# Values estimated by a neural network (not simulated directly)

formula & functional & remark & effective work function of the metal on the dielectric [eV] \\
\hline
largely disordered Sc₃Pt electrode on HfO₂, with 7 interfacial O atoms per nm² & ML-DFT-r2SCAN & a learned potential made the glass; this method failed a lab check & 3.42 \\
largely disordered AlBa on amorphous Al2O3 & ML-DFT-r2SCAN & a learned potential made the glass; this method failed a lab check & 3.14 \\
crystalline Ta₃W electrode on HfO₂ & ML-DFT-r2SCAN & a learned potential made the glass; this method failed a lab check & 3.79 \\
crystalline TaPdN₂ electrode on Al₂O₃ & ML-DFT-r2SCAN & a learned potential made the glass; this method failed a lab check & 4.69 \\